Ba0.5Ca0.5SnO3–Ba0.5Sr0.5ZrO3 heterointerface on CaTiO3(001); an ML model of a dielectric-dependent hybrid + spin-orbit coupling (remark: this method failed a lab check); conduction-band edge of Ba0.5Sr0.5ZrO3 above that of Ba0.5Ca0.5SnO3 1.3 eV